Surrogate-model predictions

Compound	Theory	Remark	Work of separation [J/m²]
Ru(0001) on top of MgSiN$_2$(100)	surrogate r2SCAN+rVV10	this method failed its lab check	2.58